Machine-learning estimates, not calculations

| Formula | Functional | Work of separation [J/m²] |
|---|---|---|
| P63/mmc MnSb(10-11) on P42/mnm Ti2N(110) | surrogate r2SCAN+rVV10 | 3.33 |
| Cmcm NiB(110) on Fd-3m NdMg2(111) | surrogate r2SCAN+rVV10 | 3.39 |
| cubic MgPd(111)/hexagonal NbAu<sub>2</sub>(11-20) interface | surrogate r2SCAN+rVV10 | 3.12 |
| cubic LaNi<sub>2</sub>(110)/cubic LaZn(100) interface | surrogate r2SCAN+rVV10 | 2.62 |